Properties predicted by machine learning for materials that may not exist (not simulated directly):

Calculations on migration of the oxygen vacancy in Ga2 O4 Pd1 (space group Fd-3m) (ion charge: -2, path: the easiest) with ML-r2SCAN on a learned potential's paths yield a migration barrier of 0.98 eV.
Calculations on Cd1 Ge3 I1 N5 Sn2 (space group P-4) with ML-HSE06 yield an estimated E_g of 1.52 eV.
With ML-r2SCAN, we obtain for LaMgPt2Ge2 (space group P-3m1) a plasma energy of 5.12 eV.
Calculations on Be1 F4 Sr1 (space group I41/amd) with ML-HSE06 yield a high-frequency dielectric constant of 1.93.
Calculations on hydrogen at an interstitial site in O1 Sr1 (space group Fm-3m) with ML-r2SCAN with HSE06 band edges (remark: further charges may be stable) yield a donor level (+/0) above E_v of 3.60 eV.
Calculations on the (010) La1 O4 Ta1 surface (space group P2/c) (from the bulk band edges) with ML-HSE06 yield an ionisation energy of 8.12 eV.
With ML-r2SCAN, we obtain for melilite-type Sr2ZnGe2OS6 an electron band mass of 0.35 m_e.
With ML-r2SCAN, we obtain for the (001) N8 Sc4 Ti3 V1 surface (space group Pmmn) a workfunction of 2.48 eV.
With ML-r2SCAN, we obtain for a neutral sulfur vacancy in Ge1 Hg2 S4 (space group P212121) (S-rich) an E_f of 1.27 eV.
Calculations on Cu1 Mn1 Ni2 (space group P4mm) with ML-r2SCAN yield a formation energy from the elements of -0.10 eV atom⁻¹.
Calculations on iron(110) on top of yttrium orthoaluminate (001) (orthorhombic perovskite type) with ML-r2SCAN+rVV10 with HSE06 band edges yield a φ_Bn of 3.18 eV.
With ML-r2SCAN+rVV10 with HSE06 band edges, we obtain for hexagonal technetium(0001)/tetragonal KInTe2(100) (remark: this method failed a lab check) a φ_Bn of 0.11 eV.
With ML-HSE06, we obtain for F5 Fe1 Y1 (space group C2/c) a high-frequency dielectric constant of 2.14.
With ML-r2SCAN, we obtain for Nb in dilute solid solution in bcc Ta an enthalpy of dissolution of the solute from its elemental form of 0.06 eV.
Calculations on C3 Er6 Ge9 Sn4 Sr2 (space group Imm2) with ML-r2SCAN yield a shear modulus of 43.0 GPa.
With ML-rev-vdW-DF2, we obtain for Fe1 Ge2 P2 Ru1 (space group P63/mmc) a formation energy from the elements of -0.30 eV atom⁻¹.
With ML-r2SCAN, we obtain for Ac4 Cd5 Mg3 Zn8 (space group P-4m2) an incompressibility of 56 GPa.
With ML-HSE06, we obtain for a substitutional nitrogen impurity at the oxygen site in rhombohedral TbOF (remark: further charges may be stable; 4f levels left out) an acceptor level (0/−) above E_v of 2.40 eV.
Calculations on GaAs0.9375Sb0.0625/Ge on Si0.25Ge0.75(001) with ML-HSE06+SOC (remark: this method failed a lab check) yield a hole barrier from GaAs0.9375Sb0.0625 into Ge of -0.44 eV.
Calculations on Cu2NiF6 (space group C2/m) with ML-r2SCAN+U yield an electron band mass of 9.5 m_e.
With ML-r2SCAN+rVV10, we obtain for amorphous In66Hf19Si8Ge7 oxide (remark: a learned potential made the glass) a mass density (ρ) of 6.88 g/cm³.
With ML-r2SCAN+rVV10 with HSE06 band edges, we obtain for copper(110)/bismuth oxybromide monolayer (remark: this method failed a lab check) a φ_Bn of -0.58 eV.
With ML-HSE06+SOC, we obtain for the Zn0.9375Mg0.0625S0.25Te0.75/In0.25Al0.75As0.875P0.125 heterojunction, (001) orientation, at the in-plane lattice constant of InP (remark: this method failed a lab check) a hole barrier from Zn0.9375Mg0.0625S0.25Te0.75 into In0.25Al0.75As0.875P0.125 of 0.12 eV.
With ML-r2SCAN with HSE06 band edges, we obtain for a cadmium-on-tantalum antisite defect in Cd1 S4 Sn1 Ta2 (space group I-42m) (remark: further charges may be stable) a donor level (+/0) above E_v of 0.26 eV.